{"compound": "ZrAg8", "space_group": "I4/mmm", "method": "ML-r²SCAN", "ε_2 at 2 eV excluding the intraband (Drude) term": 16}
{"compound": "C18H18Cl2F4P2Li", "space_group": "P-1, triclinic", "method": "ML-r2SCAN+rVV10", "elastic stiffness constant C12 [GPa]": 7}
{"compound": "Al10Cu7RhAu2", "space_group": "P2221", "method": "ML-r²SCAN", "volume-normalised absorption cross-section of a small spherical particle in water over 400–700 nm [μm²/μm³]": 12}
{"compound": "cubic GaAs(110) on top of orthorhombic BiVO4(010)", "method": "ML-r2SCAN+rVV10 with HSE06 band edges", "CBO (film relative to the substrate) [eV]": 0.7}
{"compound": "SrCo2O4", "space_group": "P2_1/m, monoclinic", "method": "ML-r²SCAN", "Curie-Weiss temperature θ_CW [K]": -56}
{"compound": "SNb2Si3", "space_group": "P-1", "method": "ML-r²SCAN", "reflectivity for light of wavelength 550 nm [%]": 48}
{"compound": "ZnSb2S4", "space_group": "Fd-3m, cubic", "method": "ML-HSE", "optical birefringence": 0.01}
{"compound": "Hf6In2C", "space_group": "Fm-3m, cubic", "method": "ML-r²SCAN", "reflectivity for light of wavelength 550 nm [%]": 48}